Calculated results with some random noise added

## AlN, complex of Al-site Sc and Al-site Ti (ScAl–TiAl)
approximate hybrid DFT (HSE06) results
Eb for Fermi level in the middle of the gap (> 0 is attractive): 0.37 eV